Al(111)/ZrO2(111) (baddeleyite type) stack
functional: ML-r²SCAN+rVV10
remark: this method failed a lab check
separation work: 1.0 J m⁻²

orthorhombic CaCl2(110)/trigonal SiO2(10-11) stack, coincidence cell 3
functional: ML-r²SCAN+rVV10 with HSE06 band edges
valence band step from the substrate to the film: 1.5 eV

AlxGa1−xN (x = 0.4375)/In0.125Al0.375Ga0.5N, coherently strained to (0001)-oriented AlN
functional: ML-HSE06 with spin–orbit coupling
remark: this method failed a lab check
conduction band step from the first layer to the second layer: -0.5 eV

Cd2NiF6 (space group P4_2/mnm)
functional: ML-DFT-HSE06
high-frequency dielectric constant: 2.4

Ge0.52Al0.36Ga0.07Si0.05O1.785 glass
functional: ML-r²SCAN+rVV10
remark: a learned potential made the glass
Young's modulus of elasticity: 83 GPa

Y2Cu2In (space group Cmmm)
functional: ML-DFT-r2SCAN
E_form: -0.4 eV per atom

Zn3In2Fe (space group P4/mmm)
functional: ML-DFT-r2SCAN
estimated bandgap energy: 0.0 eV

Sr5O3 (space group R-3m)
functional: ML-r²SCAN+rVV10
compression modulus: 39 GPa

LaAlTeO6 (space group P312), temperature: 300
functional: ML-DFT-r2SCAN
direction-averaged phonon thermal conductivity of the isotopically pure crystal at 300 K from the Boltzmann transport equation with r2SCAN: 9 W/m·K

Y3Zn2SiAg4Ir3 (space group P-3m1)
functional: ML-DFT-r2SCAN
G: 30 GPa

cubic Y2Ti2O7(110)/trigonal Sm2O2S(0001)
functional: ML-r²SCAN+rVV10
remark: this method failed a lab check
ideal work of separation (W_sep): 1.3 J m⁻²

Ba3V4Cd3O14 (space group P-1)
functional: ML-DFT-r2SCAN
G: 33 GPa

KTb2Ag3Se5 (space group Cmcm)
functional: ML-r²SCAN+rVV10
electron effective mass: 0.27 mₑ

Li3(SO3)(OH) (space group P2_1/m)
functional: ML-DFT-HSE06
estimated bandgap energy: 6.6 eV

Ba4Se3S (space group Cmmm)
functional: ML-r²SCAN+rVV10
estimated bandgap energy: 2.3 eV

Sr2Ni3Ga4Hf (space group C2/m)
functional: ML-DFT-r2SCAN
plasma frequency ωp: 3.3 eV

La2Y2BAsPd8Rh4 (space group Pmmm)
functional: ML-DFT-r2SCAN
G: 53 GPa

cubic Y2O3(110)/monoclinic Pd5B2(100)
functional: ML-r²SCAN+rVV10
remark: this method failed a lab check
ideal work of separation (W_sep): 1.7 J m⁻²

YSc3Se6 (space group P2_1/m), (30-1) surface plane
functional: ML-r²SCAN+rVV10
IP: 6.0 eV

Sr3ON3 (space group I-43m), (211) surface
functional: ML-RPBE
adsorption energy of atomic oxygen at the GGA-RPBE level: -0.4 eV

Ti3H2Se3 (space group P-42_1m), (100) surface plane
functional: ML-DFT-r2SCAN
WF: 4.5 eV

Ta2Cr3Ga2 (space group R-3m)
functional: ML-DFT-r2SCAN
estimated bandgap energy: 0.0 eV

BPO4 (space group I-4), chlorine at the oxygen position, under the most favorable growth conditions for the defect
functional: ML-r²SCAN with HSE06 band edges
remark: further charges may be stable
E_form (EF at midgap): 2.8 eV

Pm-3m SrTl(111) on F-43m GaSb(110)
functional: ML-r²SCAN+rVV10 with HSE06 band edges
remark: this method failed a lab check
electron Schottky barrier: 0.6 eV

AlS (2L)
functional: ML-r²SCAN+rVV10
remark: this method failed a lab check
work of adhesion (Wad): 0.23 J m⁻²

In3Pd4Al4 (space group I-43m)
functional: ML-DFT-r2SCAN
plasma frequency ωp: 4.0 eV

tetragonal ZrO2(100)/trigonal Ag2F(01-11)
functional: ML-r²SCAN+rVV10
remark: this method failed a lab check
ideal work of separation (W_sep): 1.3 J m⁻²

Zr2S3 (space group C2/m)
functional: ML-DFT (LDA)
G: 56 GPa

In4Ag2Te6S (space group P-1), (-112) surface, from the bulk band edges
functional: ML-r²SCAN+rVV10
IP: 5.5 eV

La3Zn3Al (space group C2/m)
functional: ML-DFT-r2SCAN
plasma frequency ωp: 2.2 eV

BAl3Sb4 (space group Cc), antimony-on-aluminum antisite defect, under the most favorable growth conditions for the defect
functional: ML-r²SCAN+rVV10 with HSE06 band edges
remark: further charges may be stable
E_form (EF at midgap): 1.8 eV

GaAs/Zn0.1875Cd0.8125Se on Ge(110)
functional: ML-HSE06 with spin–orbit coupling
remark: this method failed a lab check
conduction band step from the first layer to the second layer: -0.4 eV